Surrogate-model predictions

Formula  Symmetry  System  Method  Remark  Ε(+2/+1) above the valence band maximum [eV]
monoclinic HfO2  P21/c  C_Hf-Co_i pair  ML-predicted HSE06  shallow levels aren't counted  2.59